- Mn1 Na1 P1 (P4/nmm): ML-r2SCAN and HSE06 high-frequency dielectric constant 7.31
- KTl2UBr6 (R3): ML-r2SCAN+U+rVV10 and HSE06 high-frequency dielectric constant 3.38
- Hf1 O4 Zr1 (P2/c): ML-r2SCAN ε_elec from r2SCAN 4.69
- Hf7 O16 Sn1 (P1): ML-r2SCAN ε_elec from r2SCAN 4.56
- LiAl2O4H (R-3m): ML-r2SCAN ε_elec from r2SCAN 2.93
- BaSe (P3221): ML-r2SCAN and r2SCAN+rVV10 high-frequency dielectric constant 5.07
- In1 Te2 Y1 (C2/m): ML-r2SCAN ε_elec from r2SCAN 11.0
- As1 Ca1 Na1 (P1̄): ML-r2SCAN ε_elec from r2SCAN 6.65
- Cs2 O7 S2 (Ibam): ML-r2SCAN high-frequency dielectric constant 2.28
- CaV2O(PO4)2 (Pnma): ML-HSE06 high-frequency dielectric constant 3.20
- Ba1 Te3 (P4̄2₁m): ML-HSE06 high-frequency dielectric constant 10.0
- Ag2 F7 Sb1 Zn1 (Imma): ML-r2SCAN ε_elec from r2SCAN 2.94